Surrogate-model predictions

We ran estimated r2SCAN+rVV10 on dimolybdenum carbide (010) (Pbcn) on top of ditungsten carbide (111) (Pbcn) and found that its work of separation W_sep is 5.12 J/m2. We ran estimated r2SCAN+rVV10 on niobium(110) (Im-3m) on top of indium disilicate (110) (C2/m) (remark: this method failed a lab check: work of separation) and found that its work of separation W_sep is 2.81 J/m2. We ran estimated r2SCAN+rVV10 on the titanium aluminide (101)–antifluorite-type sodium oxide (110) interface (remark: this method failed a lab check: a work of adhesion's change between two substrates) and found that its work of separation W_sep is 1.38 J/m2. We ran estimated r2SCAN+rVV10 on NbIr(101) (P4/mmm) on top of calcium carbonate (10-14) (R-3c) (remark: this method failed a lab check: work of separation) and found that its work of separation W_sep is 1.13 J/m2. When C2/m NbSb2(001) on Pm-3m Ni3Ge(110) is calculated with estimated r2SCAN+rVV10, the work of separation W_sep is 4.09 J/m2. When P63/mmc Hf(0001) on Fm-3m Rh(111) is calculated with estimated r2SCAN+rVV10, the work of separation W_sep is 5.81 J/m2. We ran estimated r2SCAN+rVV10 on molybdenum(110) (Im-3m) on top of calcium hexafluoroplatinate (12-32) (R-3) (remark: this method failed a lab check: work of separation) and found that its work of separation W_sep is 3.24 J/m2. When Hf5Ge3(10-10) (P63/mcm) on top of Bi2Al4O9(010) (Pbam) is calculated with estimated r2SCAN+rVV10 (remark: this method failed a lab check: work of separation), the work of separation W_sep is 2.86 J/m2. When Ta3B2(100) (P4/mbm) on top of nickel subsulfide (10-11) (R32) is calculated with estimated r2SCAN+rVV10, the work of separation W_sep is 3.42 J/m2. When I4/mmm NbGa3(101) on P63/mmc V2AlC(0001) is calculated with estimated r2SCAN+rVV10, the work of separation W_sep is 4.33 J/m2. When cadmium bromide (0001) (P63mc) [4H polytype] on top of tellurium dioxide (110) (P41212) is calculated with estimated r2SCAN+rVV10, the work of separation W_sep is 0.18 J/m2. When niobium disilicide (10-10) (P6222) on top of magnesium bismuthate (100) (P42/mnm) is calculated with estimated r2SCAN+rVV10 (remark: this method failed a lab check: work of separation), the work of separation W_sep is 4.59 J/m2. When I4/m Zr5Te4(100) on Fd-3m ZrW2(110) is calculated with estimated r2SCAN+rVV10, the work of separation W_sep is 2.13 J/m2. We ran estimated r2SCAN+rVV10 on Ba(110) on TiSi2(010) (C49 structure) (remark: this method has passed no lab check, and failed one on pairs that react) and found that its work of separation W_sep is 1.83 J/m2. We ran estimated r2SCAN+rVV10 on Zr5Te4(110) (I4/m) on top of Ir3Si4(100) (Pnma) and found that its work of separation W_sep is 1.56 J/m2. We ran estimated r2SCAN+rVV10 on aluminum nitride (10-10) (P63mc) on top of chromia(10-11) (R-3c) and found that its work of separation W_sep is 2.9 J/m2.